According to ML-r²SCAN, the (101) surface of La6ZrMnNi9As5 [Pmm2] has a surface energy of 1.2 J/m^2. According to ML-HSE, Nb₄AuGeC₂ [P-6m2, hexagonal] has a predicted band gap E_g of 0.0 eV. According to ML-GGA-PBEsol, a (10-12)-oriented surface of Sr₈Ag₅Bi₄Sb₄ [P-3m1, trigonal] has a surface energy of 0.6 J/m^2. According to ML-r²SCAN, a (0001)-oriented surface of CaAl₂ThO₆ [R32, rhombohedral] has a surface energy of 1.6 J/m^2.